glassy Zr0.77La0.23O1.89 by ML-r²SCAN+rVV10 (remark: a learned potential made the glass) => ΔEf -3.7 eV/atom
Fe(110)/YOF(0001) stack by ML-r²SCAN+rVV10 with HSE06 band edges => ΦBn 2.7 eV
interface of GaAs1−xSbx (x = 0.625) with ZnxMg1−xSe (x = 0.875), (001) orientation, at the in-plane lattice constant of In0.0625Al0.9375As0.5P0.5 by ML-HSE06+SOC (remark: this method failed a lab check) => valence band step from Zn0.875Mg0.125Se to GaAs0.375Sb0.625 1.8 eV
Co(CO3)F (Pnma), (010) face by ML-r²SCAN+U => IP 7.9 eV
Cs2U3MoO12 (R-3m) by ML-r²SCAN+U => shear modulus of elasticity 49 GPa
Nb3Al2C (P4132), (110) face by ML-r²SCAN => work function Φ 4.1 eV
a-Fe0.43Co0.36B0.21 by ML-r²SCAN (remark: a learned potential made the glass) => mass density (ρ) 7.8 g/cm3
TaTlCu2S6 (P-42m) by ML-r²SCAN+rVV10 => compression modulus 25 GPa
hafnium titanate (P21212), interstitial Ag atom (Ag_i) by an ML model of the study of a defect (r²SCAN, against HSE06's band edges) (remark: further charges may be stable) => mid-gap defect formation energy in the most favourable chemical-potential limit 3.8 eV
Zr2Cu/Cd2SeTe(001) interface by ML-r²SCAN => specific interfacial energy -0.5 J m⁻²
Si3Te5S (P21/c), temperature: 300 by ML-r²SCAN => average LTC at 300 K excluding isotope scattering, from r2SCAN Boltzmann transport calculations 0.7 W/m-K
La3Cu3Bi4 (I-43d), interstitial N atom (N_i) by an ML model of the study of a defect (r²SCAN+rVV10, against HSE06's band edges) (remark: further charges may be stable) => mid-gap defect formation energy in the most favourable chemical-potential limit 3.0 eV
YNi3 (P-4m2), neutral Ni-site vacancy (V_Ni), Ni-rich by ML-r²SCAN => ΔEf 0.7 eV
zinc metastannate (R-3), P at the Sn position (P_Sn), at the chemical potential limit most favorable to the defect by ML-r²SCAN with HSE06 band edges (remark: further charges may be stable) => midgap formation energy -0.5 eV
amorphous SiO2/HfO2 with an oxide layer of 75% Mg and 25% Ho by ML-r²SCAN (remark: a learned potential made the glass; this method failed a lab check; the HfO2 is largely crystalline) => Vth shift -0.34 V
glassy Se0.4Ge0.31Al0.22Te0.07 by ML-r²SCAN with HSE06's shift (remark: a learned potential made the glass; this method failed a lab check) => estimated E_Tauc 1.3 eV
a-Co0.69Fe0.2Ta0.08Cu0.03 by ML-r²SCAN (remark: a learned potential made the glass; the modulus is about 15% above a fully relaxed glass's) => Young's modulus E 162 GPa
Tl3BSe3 (P21/m), Sn at the Tl position (Sn_Tl) by ML-HSE (remark: further charges may be stable) => transition level ε(+/0) measured from the VBM 1.2 eV
Rh(001)/PbWO4(001) stack by ML-r²SCAN+rVV10 with HSE06 band edges => ΦBn 1.9 eV
TiPt3/Cd2SeTe(001) interface by ML-r²SCAN => specific interfacial energy 1.0 J m⁻²
Li2Sr2ZrS5 (C2/m) by ML-HSE => electronic dielectric constant 5.2
Ho5Mg4Ga (P4/mmm) by ML-r²SCAN => compression modulus 49 GPa
Ca2Hf2ScBi4Sb4 (P2/m) by ML-r²SCAN+rVV10 => shear modulus of elasticity 31 GPa
V2GeIn3 (C2221), (111) face by ML-r²SCAN => work function Φ 4.2 eV
single-layer PtTe2 in contact with IrTe2 by ML-r²SCAN+rVV10 with HSE06 band edges (remark: this method failed a lab check) => ΦBn 0.7 eV
glassy Ca0.53Zn0.47O by ML-r²SCAN+rVV10 (remark: a learned potential made the glass) => mass density (ρ) 4.1 g/cm3
Cu(100) on a rhombohedral Ga2O3(01-12) substrate by ML-r²SCAN+rVV10 (remark: this method failed a lab check) => work of separation 1.5 J m⁻²
Mg3TiS5 (I4/mcm), Nb at the Ti position (Nb_Ti) by ML-r²SCAN+rVV10 with HSE06 band edges (remark: further charges may be stable) => transition level ε(+/0) measured from the VBM 1.4 eV
RuB2/diamond(111) interface by ML-r²SCAN with HSE06 band edges (remark: this method failed a lab check) => ΦBn 4.6 eV
Cr4WO12 (C2/c) by ML-r²SCAN+U => me* 8 m_0
Sc in Pt at 800 K by ML-r²SCAN => ΔG_seg (bulk → GB) -0.1 eV
amorphous Si82Fe12Al6 oxide by ML-r²SCAN+rVV10 (remark: a learned potential made the glass) => ΔEf -2.9 eV/atom